{"compound": "Y2Al3Cd intermetallic", "space_group": "#194", "method": "ML-r²SCAN", "E_form [eV atom⁻¹]": -0.50}
{"compound": "Cd3BeS4 (cadmium beryllium sulfide)", "space_group": "#215", "system": "nickel dopant on a cadmium site", "method": "ML-HSE06", "remark": "further charges may be stable", "acceptor ionization energy (0/1-) [eV]": 2.23}
{"compound": "C18H36N8O8S2", "space_group": "#2", "method": "ML-r2SCAN and r2SCAN+rVV10", "low-frequency dielectric constant": 4.00}
{"compound": "Ta3La2O8S2", "space_group": "#58", "method": "ML-r²SCAN", "compression modulus [GPa]": 149}
{"compound": "AlRuO3 (aluminum ruthenium oxide)", "space_group": "#155", "system": "(01-12) face", "method": "ML-r²SCAN", "E_vac − E_VBM [eV]": 4.78}
{"compound": "cubic ZnS (100)/orthorhombic Ca2GeO4 (100) heterointerface", "method": "ML-r2SCAN+rVV10 with HSE06 band edges", "valence band offset ΔE_v (positive if lower in Ca2GeO4) [eV]": 1.97}
{"compound": "melt-quenched amorphous As28Ge10S16Se7Te39", "method": "an ML model of a learned potential", "mass density [g/cc]": 4.65}
{"compound": "Mn2Nb2O7 (manganese niobium oxide)", "space_group": "#12", "system": "(021) face, from the bulk band edges", "method": "ML-r2SCAN+U", "E_vac − E_VBM [eV]": 6.97}
{"compound": "amorphous Mo38N54Ti8", "method": "ML-r²SCAN", "remark": "a learned potential made the glass", "E_form [eV atom⁻¹]": -0.53}
{"compound": "InxGa1−xAs (x = 0.1875)–In0.25Ga0.75As0.75P0.25 heterointerface, pseudomorphic on In0.0625Ga0.9375P(001)", "method": "ML-HSE06 + spin-orbit coupling", "remark": "this method failed a lab check", "valence band offset ΔE_v (positive if lower in In0.25Ga0.75As0.75P0.25) [eV]": 0.12}
{"compound": "Li4B4O9", "space_group": "P3121", "method": "ML-r²SCAN", "low-frequency dielectric constant": 5.75}
{"compound": "Mg8PdAu2 intermetallic", "space_group": "#12", "system": "(001) face", "method": "ML-r²SCAN", "O adsorption energy (r2SCAN) [eV]": -1.65}
{"compound": "AgCa4Sb3O12", "space_group": "#15", "method": "ML-r²SCAN", "remark": "without LO-TO splitting", "highest-frequency Γ mode without LO–TO splitting [cm^-1]": 733}
{"compound": "C5H4BaN2O5", "space_group": "P-1", "method": "ML-HSE06", "estimated bandgap [eV]": 4.79}
{"compound": "CuHf2O5", "space_group": "P-3", "system": "(20-21) surface", "method": "ML-r²SCAN", "E_vac − E_VBM [eV]": 6.10}
{"compound": "Sc8Ga2Al intermetallic", "space_group": "#71", "method": "ML-r²SCAN", "intrinsic resistivity at 300 K [uOhm cm]": 100}